Provenance: each value below was estimated by a machine-learned model emulating the named method, and none was calculated or measured. Some random noise has been added.

Using surrogate HSE06, we find that the interstitial-to-cluster binding energy for the S4V complex in Si with a single palladium interstitial attached (remark: all defects neutral) is about 0.7 eV.
In surrogate r²SCAN, the relaxed separation work (lower of the values for leaving the impurity on the film or on the substrate) associated with CuPd (110) on PtCoO$_{2}$ (01-12) with phosphorus at 0.38 monolayer coverage between them (remark: not checked against measurements) is 1.43 J m⁻².
System: the antimony–silver complex (Sb$_{\mathrm{O}}$–Ag$_{\mathrm{i}}$) in rutile TiO$_2$ (P4$_2$/mnm); functional: surrogate HSE06; binding energy E$_b$ (energy cost of separating the pair) for neutral defects: 2.32 eV.
[surrogate r²SCAN] The segregation energy for selenium occupying one Si site at the interface of Si (001) with an overlayer of Pd$_{2}$As (remark: an idealized interface) is about -1.3 eV.
At the surrogate HSE06 level, the binding energy Eb for neutral pair from neutral constituents (energy released on pairing) for a vacant Te site paired with a Zn interstitial defect (Va_Te–Zn_i) in zinc-blende cadmium(II) telluride is 1.65 eV.
The surrogate r²SCAN relaxed adhesion energy (work per area to split the interface, minimized over which surface keeps the impurity) for CoSi$_{2}$ (111) coated with Bi (0001), with fluorine at 1.43 monolayer coverage at the boundary (remark: not checked against measurements) is about 0.05 J m⁻².
The table lists the surrogate HSE06 binding energy (neutral pair from neutral constituents, > 0 is attractive) for the carbon-tantalum pair (C<sub>Ge</sub>–Ta<sub>Si</sub>) in zinc-blende SiGe (chemically ordered alloy) as 1.62 eV.
For a system consisting of an interface between Hf$_{2}$Pd and Si (001) containing cobalt at an interstitial site (remark: an idealized interface), the surrogate r²SCAN interfacial segregation energy (energy at the preferred interface site, taking the semiconductor interior as zero) is about -1.69 eV.
Density functional theory with surrogate HSE06 puts the binding energy (positive if bound) for neutral pair from neutral constituents for Li(i)-F(Si) in diamond cubic silicon (Fd-3m) at about 1.4 eV.
For O on P's site next to interstitial Li in zinc-blende InP (F-43m), the binding energy (positive if bound) for neutral pair from neutral constituents expected from surrogate HSE06 is 0.4 eV.
For a vacancy–molybdenum defect pair (v_La–Mo_i) in A-La2O3, the pair binding energy for neutral defects (energy cost of separating the pair) expected from surrogate HSE06 is about 6.8 eV.
Surrogate r²SCAN | Ni (111) on LaInO$_{3}$ (100) with oxygen at a coverage of 0.18 ML trapped beneath the film (remark: not checked against measurements) | relaxed work of separation (cost per unit area of detaching the film, with the impurity on the more favourable face) | 1.25 J m⁻²
Q: What is the surrogate HSE06 binding energy of the complex (neutral pair from neutral constituents, isolated defects minus complex) for a N–Cd defect pair (N_i–Cd_Ge) in α-germanium? A: 1.16 eV.
[surrogate r2SCAN+rVV10] The relaxed work of adhesion for Cu (001) bonded to Si$_{2}$N$_{2}$O (010) with a sheet density of 9.9e14 nitrogen atoms per cm² in between (remark: this method failed its lab check) is 0.92 J m⁻².
With exchange and correlation described by surrogate r²SCAN, the bulk-to-interface segregation energy for zinc at an interstitial site at the interface of SiGe (110) with an overlayer of GdSi (remark: an idealized interface) is -3.1 eV.
